Q: What does ML-r2SCAN+rVV10 give for bilayer CaIn2S4 (remark: this method failed a lab check)?
A: The W_sep is 0.327 J m⁻².

Q: What does ML-r2SCAN, quasi-harmonic to first order give for FeMn7Si8 (Fdd2)?
A: The r2SCAN-calculated average linear thermal expansivity at T = 300 K is 9.7 10⁻⁶/K.

Q: What does ML-r2SCAN+rVV10 give for Fm-3m NdSe(100) on Fm-3m Be2C(111) (remark: this method failed a lab check)?
A: The ideal work of separation is 0.66 J m⁻².

Q: What does ML-r²SCAN give for Ba3Br2O5Yb2 (I4/mmm)?
A: The electron band mass is 32 m_e.

Task: estimate the ML-r²SCAN result for Ru3Mn on amorphous SiO2 (remark: a learned potential made the glass).
Answer: work of separation W_sep without relaxation 0.94 J m⁻²

Q: What does ML-r2SCAN with HSE06 band edges give for CuAl on AlAs(001) (remark: this method failed a lab check)?
A: The n-type Schottky barrier height is 0.85 eV.

Q: What does an ML model of a dielectric-dependent hybrid+SOC give for the LaSc0.25In0.75O3–Ba0.5Sr0.5HfO3 heterointerface, (001) orientation, at the in-plane lattice constant of SrSnO3 (remark: this method failed a lab check)?
A: The CBO (Ba0.5Sr0.5HfO3 − LaSc0.25In0.75O3) is -0.13 eV.

Q: What does ML-r²SCAN give for a PdBe/HfO2 stack (remark: a learned potential made the glass)?
A: The work of separation W_sep without relaxation is 2.42 J m⁻².